1. strontium magnesium bismuth fluoride SrMgBiF in #129, fluorine monovacancy (VF): ML-r²SCAN+rVV10 with HSE06 band edges (remark: further charges may be stable) donor level (+1/0) above Ev 1.0 eV
2. Mg₂Ge₂As₃P in #5, lead substituting for magnesium (PbMg): ML-HSE06 (remark: further charges may be stable) donor level (+1/0) above Ev 1.0 eV
3. KSi₂P₃ in #15, phosphorus antisite on the silicon site (PSi): ML-DD-RSH-CAM (remark: further charges may be stable) donor level (+1/0) above Ev 1.5 eV
4. gallium oxide (Ga₂O₃) in #60, chromium substituting for gallium (CrGa): ML-HSE06 (remark: further charges may be stable) donor level (+1/0) above Ev 1.5 eV
5. indium sulfide (In₂S₃) in #167, nitrogen substituting for sulfur (NS): ML-r²SCAN with HSE06 band edges (remark: further charges may be stable) donor level (+1/0) above Ev 0.7 eV
6. CsNdZnTe3 in Cmcm, Pm on Nd's site: ML-HSE06 (remark: further charges may be stable; 4f levels left out) donor level (+1/0) above Ev 0.0 eV
7. IrSbS in #61, bromine substituting for sulfur (BrS): ML-r²SCAN with HSE06 band edges (remark: further charges may be stable) donor level (+1/0) above Ev 1.8 eV
8. HfO2 in Pca21, Hf vacancy: ML-r²SCAN with HSE06 band edges (remark: further charges may be stable) donor level (+1/0) above Ev 1.1 eV
9. lithium gallium germanide LiGaGe in #216, germanium interstitial (Geᵢ): ML-HSE06 (remark: further charges may be stable) donor level (+1/0) above Ev 0.3 eV
10. Sr₂CO₄ in #14, nitrogen substituting for oxygen (NO): ML-r²SCAN with HSE06 band edges (remark: further charges may be stable) donor level (+1/0) above Ev 1.5 eV
11. Ge₂Se₃S in #3, selenium antisite on the germanium site (SeGe): ML-HSE06 (remark: further charges may be stable) donor level (+1/0) above Ev 0.7 eV
12. Ba2Ca(BO3)2 in C2/m, Ge on B's site: ML-HSE06 (remark: further charges may be stable) donor level (+1/0) above Ev 3.0 eV
13. γ-tricalcium phosphate, calcium monovacancy (VCa): ML-HSE06 (remark: further charges may be stable) donor level (+1/0) above Ev 0.4 eV
14. Y₃Ga₅O₁₂ garnet, nitrogen substituting for oxygen (NO): ML-HSE06 (remark: further charges may be stable) donor level (+1/0) above Ev 1.8 eV
15. lithium orthoantimonate (Li₃SbO₄) in #13, nitrogen substituting for oxygen (NO): ML-HSE06 (remark: further charges may be stable) donor level (+1/0) above Ev 1.1 eV
16. CrInSe3 in Pnma, Mo on In's site: ML-r²SCAN+rVV10 with HSE06 band edges (remark: further charges may be stable) donor level (+1/0) above Ev 0.6 eV
17. MoNdO₄Br in #2, vanadium substituting for neodymium: ML-HSE06 (remark: further charges may be stable; 4f levels left out) donor level (+1/0) above Ev 0.9 eV
18. strontium hafnium fluoride Sr₃HfF₁₀ in #63, sulfur substituting for fluorine (SF): ML-r²SCAN with HSE06 band edges (remark: further charges may be stable) donor level (+1/0) above Ev 3.7 eV
19. Ga₃CuAs₂Te₂ in #115, mercury substituting for gallium (HgGa): ML-r²SCAN+rVV10 with HSE06 band edges (remark: further charges may be stable) donor level (+1/0) above Ev 0.0 eV
20. sodium lithium arsenide Na₂LiAs in #194, arsenic monovacancy (VAs): ML-HSE06 (remark: further charges may be stable) donor level (+1/0) above Ev 1.3 eV
21. CaMg3(CO3)4 in R32, F on O's site: ML-r²SCAN with HSE06 band edges (remark: further charges may be stable) donor level (+1/0) above Ev 3.9 eV
22. ZrGa₂O₄F₂ in #62, fluorine monovacancy (VF): ML-HSE06 (remark: further charges may be stable) donor level (+1/0) above Ev 5.0 eV
23. silver copper gadolinium oxide AgCuGd₂O₄ in #5, oxygen monovacancy (VO): ML-DD-RSH-CAM (remark: further charges may be stable) donor level (+1/0) above Ev 1.9 eV
24. Ga₈Zn₁₅CdAg₈S₃₂ in #82, strontium substituting for silver (SrAg): ML-DD-RSH-CAM (remark: further charges may be stable) donor level (+1/0) above Ev 3.2 eV